{"formula": "SrO-ended strontium titanate (001)/ruthenium(0001) interface", "xc": "ML-r2SCAN+rVV10", "remark": "this method failed a lab check", "effective work of adhesion min(W_sep, 2γ_metal) [J/m2]": 0.9}
{"formula": "Ca5Al2Hf2N8", "sg": "I4mm", "xc": "ML-r²SCAN", "average LO phonon energy [meV]": 59}